Surrogate-model predictions

* rhombohedral LaCuO2(01-12)/orthorhombic ScAlN2(100) [wurtzite (11-20)] stack: ML-estimated r²SCAN+rVV10 work of separation 1.4 J/m²
* cubic HfC(100)/orthorhombic YGe(010) stack: ML-estimated r²SCAN+rVV10 work of separation 1.7 J/m²
* orthorhombic Y3Ge4(001)/cubic SrF2(111) stack: ML-estimated r²SCAN+rVV10 (remark: this method failed a lab check: work of separation) work of separation 0.8 J/m²
* tetragonal AgInSe2(101)/half-Heusler YNiSb(100) stack: ML-estimated r²SCAN+rVV10 work of separation 1.4 J/m²